README: all listed values are machine-learned estimates of what the stated method would give and should not be cited as calculations or measurements. Some random noise has been added.

Question: For the Hf interstitial held at the vacancy-centred Sb3V cluster in germanium, what is the attachment energy (one extra neutral interstitial joining a neutral cluster, positive if bound) in surrogate HSE06? Answer: 2.17 eV.
In the surrogate HSE06 description of an interstitial Na atom with S substituting for Si as its nearest neighbour in SiGe, ordered as zinc blende (the real alloy is random), the binding energy (energy released when two neutral defects form a neutral pair) is 0.9 eV.
Turning to a complex of the C-on-Ge substitution and Fe substituting for Ge at nearest-neighbour separation in SiGe, ordered as zinc blende (the real alloy is random) (remark: all defects neutral), the surrogate HSE06 pair binding energy amounts to about 0.0 eV.
The pairwise binding energy that surrogate HSE06 assigns to the Hf_Si substitutional defect directly beside the In_Si substitutional defect in silicon (remark: all defects neutral) is 1.2 eV.
Using surrogate HSE06, we find that the capture energy (drop in energy on adding one neutral interstitial to the neutral cluster) for an interstitial Au atom held at a vacancy whose nearest neighbours include one Te in Ge (Fd-3m) is 3.8 eV.
Turning to substitutional Bi on the Si site next to Se substituting for Si in SiGe (F-43m), the surrogate HSE06 neutral-pair binding energy (positive when the pair is more stable than its separate neutral parts) amounts to 0.1 eV.
This section concerns the MgBi2V complex in silicon, whose total complex binding energy (summed formation energies of the neutral constituents minus that of the neutral cluster) in surrogate HSE06 is 6.05 eV.
Applied to O at an interstitial site next to Y on the Si sublattice in Si (remark: all defects neutral), surrogate HSE06 gives the pair binding energy as 1.03 eV.
Estimated complex binding energy (sum of the two neutral formation energies minus that of the neutral pair) for the first-neighbour pair formed by an extra vanadium atom between lattice sites and interstitial Co in Si (Fd-3m) (surrogate HSE06): about 1.4 eV.
The surrogate HSE06 number for the neutral-pair binding energy of a single Cu atom replacing Ge in the first coordination shell of an extra O atom between lattice sites in SiGe is about 0.5 eV.
The surrogate HSE06 number for the pairwise binding energy of a defect pair in Si with an interstitial Au atom next to substitutional C (remark: all defects neutral) is about 0.2 eV.
When the 1NN complex of vanadium on the Ge sublattice with the Mg_Si substitutional defect in SiGe, ordered as zinc blende (the real alloy is random) (remark: all defects neutral) is treated with surrogate HSE06, the defect-defect binding energy is about 1.65 eV.
With the surrogate HSE06 functional, the binding energy for substitutional Sb on the Si site with one Au atom in place of a host Si atom as its nearest neighbour in SiGe, ordered as zinc blende (the real alloy is random) (remark: all defects neutral) works out to about 1.2 eV.
In the surrogate HSE06 description of a defect pair in Ge (Fd-3m) with a single Mo interstitial next to Mo on a host lattice site (remark: all defects neutral), the pair binding energy is 2.31 eV.
The surrogate HSE06 value of the capture energy (drop in energy on adding one neutral interstitial to the neutral cluster) for an extra Cl atom between lattice sites held at a complex of one vacancy and four S on adjoining lattice sites in silicon is about 2.0 eV.
